Predictions of a model fitted to DFT (not calculations).

- bilayer TaSe₂Cl₂: ML-r2SCAN+rVV10 (remark: this method failed a lab check) work of separation 0.234 J/m²
- bilayer Li₂Sn(OH)₆: ML-r2SCAN+rVV10 (remark: this method failed a lab check) work of separation 0.463 J/m²
- bilayer SnAsS₃: ML-r2SCAN+rVV10 (remark: this method failed a lab check) work of separation 0.294 J/m²
- bilayer AlGeTe₃: ML-r2SCAN+rVV10 (remark: this method failed a lab check) work of separation 0.249 J/m²
- bilayer CrAg2Te4: ML-r2SCAN+rVV10 (remark: this method failed a lab check) work of separation 0.392 J/m²
- bilayer CrAsS₄: ML-r2SCAN+rVV10 (remark: this method failed a lab check) work of separation 0.263 J/m²
- bilayer Bi₂AsTe₄: ML-r2SCAN+rVV10 (remark: this method failed a lab check) work of separation 0.342 J/m²
- bilayer KF(H₂O)₂: ML-r2SCAN+rVV10 (remark: this method failed a lab check) work of separation 0.563 J/m²
- bilayer VRhTe₄: ML-r2SCAN+rVV10 (remark: this method failed a lab check) work of separation 0.417 J/m²
- bilayer Nb₂S: ML-r2SCAN+rVV10 (remark: this method failed a lab check) work of separation 0.554 J/m²
- bilayer ReSeS: ML-r2SCAN+rVV10 (remark: this method failed a lab check) work of separation 0.333 J/m²
- bilayer Ta3IrSe8: ML-r2SCAN+rVV10 (remark: this method failed a lab check) work of separation 0.342 J/m²
- bilayer Sb₂SeS₂: ML-r2SCAN+rVV10 (remark: this method failed a lab check) work of separation 0.287 J/m²
- bilayer TaSe₂: ML-r2SCAN+rVV10 (remark: this method failed a lab check) work of separation 0.359 J/m²
- bilayer ZrSSe: ML-r2SCAN+rVV10 (remark: this method failed a lab check) work of separation 0.279 J/m²